# Approximate values from a learned model for known or invented materials (not simulated directly)

Calculations on tetragonal RuTa4W5 [P4/mmm] with ML-r2SCAN meta-GGA yield a modulus of hydrostatic compression of 273 GPa.